# Surrogate-model predictions

crystal & functional & remark & VBM of AlSb relative to In$_{0.9375}$Ga$_{0.0625}$P [eV] \\
\hline
AlSb/In0.9375Ga0.0625P on InP(001) & ML-HSE06 with spin–orbit coupling & this method failed a lab check & 0.88 \\